Estimated by a model fitted to DFT

The F–vacancy pair moving on the O sublattice in wurtzite BeO (-1 charge state) was studied in surrogate r2SCAN, where its migration barrier equals 5.54 eV.
Within ML-predicted HSE06, Be migration by the vacancy mechanism in Si (space group Fd-3m) (diamond-cubic, on Si's site, paired with a vacancy of Si, charge 0) is found to have a migration barrier of 1.84 eV.
The Cu–vacancy pair moving on the Zn sublattice in zinc blende ZnTe (-3 charge state) was studied in estimated r2SCAN, where its migration barrier equals 1.31 eV.
Within estimated r2SCAN, vanadium diffusing interstitially in bulk 2H-MoS2 (+1 charge state) is found to have a migration barrier of 1.17 eV.
Within surrogate HSE06, Bi migration by the vacancy mechanism in SiC (space group F-43m) (3C, on Si's site, paired with a vacancy of Si, charge -2) is found to have a migration barrier of 3.87 eV.
Within ML-predicted r2SCAN, Fe diffusing interstitially in rhombohedral AlLaO3 (neutral) is found to have a migration barrier of 1.31 eV.
Cr diffusing interstitially in garnet Al5Y3O12 (+1 charge state) was studied in ML-r2SCAN, where its migration barrier equals 0.6 eV.
Within ML-HSE06, Br diffusing interstitially in anatase TiO2 (+3 charge state) is found to have a migration barrier of 1.39 eV.
Nb diffusing interstitially in monoclinic ZrO2 (+2 charge state) was studied in estimated HSE06, where its migration barrier equals 2.66 eV.
The O–vacancy pair moving on the Ti sublattice in rock salt TiN was studied in ML-predicted r2SCAN, where its migration barrier equals 4.02 eV.
Within estimated r2SCAN, Co migration by the interstitial mechanism in Cu2O (space group Pn-3m) (cuprite, charge +3) is found to have a migration barrier of 0.93 eV.
Pd migration by the interstitial mechanism in HfO2 (space group Pca21) (polar orthorhombic, charge +2) was studied in ML-estimated HSE06, where its migration barrier equals 2.28 eV.